{"compound": "ZrC (100)/single-layer α-In2Se3 (tetrahedral In down) junction", "method": "ML-r2SCAN+rVV10", "work per unit area to rigidly separate the interface [J/m2]": 0.4}
{"compound": "Ca2GeO4", "space_group": "I4/mmm", "system": "Fe on Ge's site", "method": "ML-r2SCAN with HSE06 band edges", "remark": "further charges may be stable", "(0/−) defect level above the top of the valence band [eV]": 2.0}
{"compound": "ScAl2Ge2", "space_group": "P-3m1, No. 164", "system": "(0001) surface plane", "method": "ML-RPBE", "DFT-RPBE adsorption energy E_ads of O [eV]": -1.1}
{"compound": "Zr3GaRhAu8", "space_group": "P42/mnm, No. 136", "method": "ML-DFT-PBEsol", "resistivity ρ at 300 K [μΩ cm]": 43}
{"compound": "orthorhombic LaFeO3 (110) on orthorhombic SrCaSn (001)", "method": "ML-r2SCAN+rVV10", "remark": "this method failed a lab check", "work per unit area to separate the interface into two free surfaces [J/m2]": 1.7}
{"compound": "Sr2Al2PdO7", "space_group": "P-1, No. 2", "method": "ML-DFT-HSE06", "ε_inf": 3.5}
{"compound": "GePTe in bilayer form", "method": "ML-r2SCAN+rVV10", "remark": "this method failed a lab check", "energy per unit area required to separate the layers [J/m2]": 0.29}
{"compound": "amorphous Sr0.42Hf0.42Si0.16O1.58", "method": "ML-DFT-r2SCAN", "remark": "a learned potential made the glass", "static relative permittivity": 13}
{"compound": "Pd (111)/Ti-terminated CaTiO3 (010) interface", "method": "ML-r2SCAN+rVV10", "remark": "this method failed a lab check", "reversible work per unit area to separate the interface into two free surfaces [J/m2]": 1.4}
{"compound": "monolayer GaS on TiN(100)", "method": "ML-r2SCAN+rVV10", "work per unit area to rigidly separate the interface [J/m2]": 0.7}
{"compound": "amorphous Si47As3Ta50", "method": "ML-r2SCAN+rVV10", "remark": "a learned potential made the glass", "Young's modulus E [GPa]": 190}
{"compound": "amorphous Si58La25Th17 oxynitride with 25% N", "method": "ML-DFT-r2SCAN", "remark": "a learned potential made the glass", "energy of formation [eV atom⁻¹]": -2.7}
{"compound": "Na2HgGe2S6", "space_group": "Cc", "method": "ML-DFT-r2SCAN", "ε_inf": 4.8}
{"compound": "BaW4O8(PO4)2", "space_group": "I-42m, No. 121", "system": "F_O center", "method": "ML-DD-RSH-CAM", "remark": "further charges may be stable", "(0/−) defect level above the top of the valence band [eV]": 2.9}
{"compound": "ZnGeAs2", "space_group": "I-42d", "system": "Li on Zn's site", "method": "ML-DD-RSH-CAM", "remark": "further charges may be stable", "(0/−) defect level above the top of the valence band [eV]": 0.0}
{"compound": "Cu4Bi2PdSe4", "space_group": "R-3m, No. 166", "method": "ML-DFT-r2SCAN", "resistivity ρ at 300 K [μΩ cm]": 79}
{"compound": "Ca on top of GaP (110)", "method": "ML-DFT-r2SCAN", "γ_int [J/m2]": -2.5}
{"compound": "Sc3Ge6AsS12", "space_group": "P-1, No. 2", "system": "(10-1) surface plane", "method": "ML-r2SCAN+rVV10", "ionization potential [eV]": 5.5}
{"compound": "YNiGe", "space_group": "Pnma, No. 62", "method": "ML-r2SCAN, quasi-harmonic to first order", "direction-averaged linear expansion coefficient αL(300 K) computed with the r2SCAN functional [ppm/°C]": 12}
{"compound": "Mn3Cr3O8", "space_group": "C2/m, No. 12", "method": "ML-r2SCAN+U", "E_form [eV atom⁻¹]": -2.3}
{"compound": "Th2(CN2)N2", "space_group": "P-3m1, No. 164", "method": "ML-DFT-r2SCAN", "remark": "without LO-TO splitting", "maximum zone-center phonon frequency (no LO-TO splitting) [cm⁻¹]": 2156}
{"compound": "C17H11N3O3", "space_group": "P2/c, No. 13", "method": "ML-DFT-r2SCAN", "remark": "without LO-TO splitting", "maximum zone-center phonon frequency (no LO-TO splitting) [cm⁻¹]": 3294}
{"compound": "Nb2O5", "space_group": "C2/c, No. 15", "system": "Mo_Nb center, growth conditions most conducive to defect formation", "method": "ML-r2SCAN with HSE06 band edges", "remark": "further charges may be stable", "formation energy ΔEf with the Fermi level at the center of the bandgap [eV]": -1.2}
{"compound": "Pb (001)/Ca-terminated CaSnO3 (010) interface", "method": "ML-r2SCAN+rVV10 with HSE06 band edges", "electron barrier height [eV]": 0.8}